Machine-learning estimates, not calculations

## ZrRh₃(100) covered by Zr₃Te(100)
surrogate r²SCAN+rVV10 results
work of separation: 4.2 J/m²

## PrCd(111) covered by YGa₂(0001)
surrogate r²SCAN+rVV10 results
work of separation: 2.2 J/m²

## t-ZrO₂(100) covered by TaSb₂(001)
surrogate r²SCAN+rVV10 results
remark: this method failed a lab check: work of separation
work of separation: 2 J/m²

## Na₂S(110) covered by ZnSnSb₂(110)
surrogate r²SCAN+rVV10 results
work of separation: 0.8 J/m²

## CoAl(110) covered by WC(112̄0)
surrogate r²SCAN+rVV10 results
work of separation: 4.2 J/m²

## YAlO₃(001) covered by MoC(101̄0)
surrogate r²SCAN+rVV10 results
remark: this method failed a lab check: work of separation
work of separation: 1.4 J/m²

## Im-3m Ir3Ge7(100) on Pnma TiB(001)
surrogate r²SCAN+rVV10 results
work of separation: 3.6 J/m²

## Pnma TiSi(110) on I4/mmm TiGa3(101)
surrogate r²SCAN+rVV10 results
work of separation: 2.9 J/m²

## Ni₂Ge(001) covered by HfSi₂(010)
surrogate r²SCAN+rVV10 results
work of separation: 4.4 J/m²

## hexagonal NbN(101̄0) covered by Ta(100)
surrogate r²SCAN+rVV10 results
work of separation: 4 J/m²

## Sr₂B₂O₅(101) covered by ZnSnF₆(011̄2)
surrogate r²SCAN+rVV10 results
work of separation: 0.6 J/m²

## β-Co(100) covered by HfSiS(001)
surrogate r²SCAN+rVV10 results
work of separation: 2.2 J/m²